crystal; functional; free energy change per solute atom on segregation from the bulk to grain boundaries [eV]
tellurium in aluminum at 600 K; ML-r2SCAN; -1.08
arsenic in ruthenium at 600 K; ML-r2SCAN; -0.95
hydrogen in iridium at 700 K; ML-r2SCAN; -0.55
K in W at 450 K; ML-r2SCAN; -2.73
cadmium in rhodium at 450 K; ML-r2SCAN; -0.61
S in Al at 800 K; ML-r2SCAN; -1.03
magnesium in tantalum at 700 K; ML-r2SCAN; -0.64
O in Cu at 650 K; ML-r2SCAN; -0.83
germanium in palladium at 500 K; ML-r2SCAN; -0.61
mercury in nickel at 600 K; ML-r2SCAN; -0.80
bromine in copper at 550 K; ML-r2SCAN; -1.14
Li in Ru at 450 K; ML-r2SCAN; -0.52
magnesium in ruthenium at 750 K; ML-r2SCAN; -0.57
iridium in nickel at 400 K; ML-r2SCAN; -0.23
silicon in cobalt at 500 K; ML-r2SCAN; -0.29
bromine in iridium at 850 K; ML-r2SCAN; -1.73